Output of a DFT surrogate for possibly hypothetical materials (not simulated directly)

orthorhombic Sc2Zn2Sn in Cmmm / ML-r2SCAN / average imaginary part of the interband relative permittivity (800–2500 nm): 26.5
ScAl2SnC in P4/mmm / ML-r2SCAN / average imaginary part of the interband relative permittivity (800–2500 nm): 25.0
rhombohedral Hf3Cu4Sn3Se8 in R-3m / ML-r2SCAN / average imaginary part of the interband relative permittivity (800–2500 nm): 10.0
orthorhombic La3AlNi3 in Cmcm / ML-r2SCAN / average imaginary part of the interband relative permittivity (800–2500 nm): 45.1
monoclinic Sc2Pd6Te in C2/m / ML-r2SCAN / average imaginary part of the interband relative permittivity (800–2500 nm): 31.3
triclinic WSi12As6 in P-1 / ML-r2SCAN / average imaginary part of the interband relative permittivity (800–2500 nm): 7.3
Sr2LaZn2 in P4/mbm / ML-r2SCAN / average imaginary part of the interband relative permittivity (800–2500 nm): 37.0
hexagonal Sr6Al2Rh3Au3 in P6_3/mmc / ML-r2SCAN / average imaginary part of the interband relative permittivity (800–2500 nm): 29.7
Lu2BAs in P63/mmc / ML-r2SCAN / average imaginary part of the interband relative permittivity (800–2500 nm): 10.5
rhombohedral Sc4PtCuGa2 in R-3m / ML-r2SCAN / average imaginary part of the interband relative permittivity (800–2500 nm): 26.6
Sc6In5Al in Immm / ML-r2SCAN / average imaginary part of the interband relative permittivity (800–2500 nm): 24.2
orthorhombic RhIrZn2 in Pmn2_1 / ML-r2SCAN / average imaginary part of the interband relative permittivity (800–2500 nm): 32.5
monoclinic Ca6Rh2P in P2/m / ML-r2SCAN+rVV10 / average imaginary part of the interband relative permittivity (800–2500 nm): 17.7
tetragonal Ca6GaAl in I4/mmm / ML-r2SCAN / average imaginary part of the interband relative permittivity (800–2500 nm): 25.9
monoclinic Sr4Ca3Ag2 in C2/m / ML-r2SCAN / average imaginary part of the interband relative permittivity (800–2500 nm): 29.7
tetragonal Mg2Au5Sn in I4/mmm / ML-r2SCAN / average imaginary part of the interband relative permittivity (800–2500 nm): 52.0
tetragonal TiZn6Ga2Cu3Ag2 in I4mm / ML-r2SCAN / average imaginary part of the interband relative permittivity (800–2500 nm): 49.5
rhombohedral Ba3Ca3Ge4 in R-3m / ML-r2SCAN / average imaginary part of the interband relative permittivity (800–2500 nm): 9.0
Y2CoRhPt in P4mm / ML-r2SCAN / average imaginary part of the interband relative permittivity (800–2500 nm): 37.6
hexagonal Ir2TeAl3 in P6_3/mmc / ML-r2SCAN / average imaginary part of the interband relative permittivity (800–2500 nm): 18.6
tetragonal Sc2Ir5AuB2 in P4/mbm / ML-r2SCAN / average imaginary part of the interband relative permittivity (800–2500 nm): 26.3
orthorhombic Pt6Ca5Al in Cmmm / ML-r2SCAN / average imaginary part of the interband relative permittivity (800–2500 nm): 41.9
hexagonal FeGe9Te12Se in P6_3/mmc / ML-r2SCAN / average imaginary part of the interband relative permittivity (800–2500 nm): 22.8
Sc3ZnIn2 in P4/mmm / ML-r2SCAN / average imaginary part of the interband relative permittivity (800–2500 nm): 27.9